Predictions of a model fitted to DFT for known or invented materials (not simulated directly)

ML-r2SCAN predicts that a-Si30.4Sc5.8O52.3N11.5 (remark: a learned potential made the glass) has an estimated gap with tail states of 3.5 eV.

ML-r2SCAN+rVV10 gives TeF (space group C2/m) a shear modulus of 12 GPa.